Machine-learning estimates, not calculations

ML-estimated HSE06 gives a nearest-neighbor pair of tungsten in place of one aluminum atom and germanium in place of one aluminum atom in α-Al2O3 (remark: shallow levels aren't counted) a thermodynamic +2/+1 level above the valence band of 4.79 eV.
ML-predicted HSE06 gives the nearest-neighbour pair of substitutional Ca on the Hf site and Ca substituting for Hf in monoclinic HfO2 a complex binding energy for total charge -4 of -0.78 eV.
ML-estimated HSE06 predicts that the Ge-on-Si substitution paired with the Ag-on-Si substitution at nearest-neighbour distance in 3C-SiC has a binding energy of the complex formed via Ag_Si(-3) + Ge_Si(0) → Ag_Si–Ge_Si(-3) of -0.22 eV.